Estimates from a network trained on simulations for possibly hypothetical materials (not simulated directly):

ML-r2SCAN+rVV10 run on Fr3OsH7 (No. 36) (remark: without LO-TO splitting) finished: highest optical phonon frequency at Γ = 1986 1/cm
ML-r²SCAN run on AgNaSiSe3 (No. 9) (remark: without LO-TO splitting) finished: highest optical phonon frequency at Γ = 468 1/cm
ML-r²SCAN run on YAcS3 (No. 62) (remark: without LO-TO splitting) finished: highest optical phonon frequency at Γ = 331 1/cm
ML-HSE06 run on CdSeO4·H2O (No. 14) (remark: without LO-TO splitting) finished: highest optical phonon frequency at Γ = 3344 1/cm
ML-r2SCAN+rVV10 run on BaAgBiSe3 (Cmcm) (remark: without LO-TO splitting) finished: highest optical phonon frequency at Γ = 168 1/cm
ML-r2SCANh run on terbium trihydroxide (No. 176) (remark: without LO-TO splitting) finished: highest optical phonon frequency at Γ = 3775 1/cm
ML-PBEsol run on Sm3ReO8 (P21/c) (remark: without LO-TO splitting) finished: highest optical phonon frequency at Γ = 834 1/cm
ML-r²SCAN run on Ca2RhZn2 (No. 71) (remark: without LO-TO splitting) finished: highest optical phonon frequency at Γ = 215 1/cm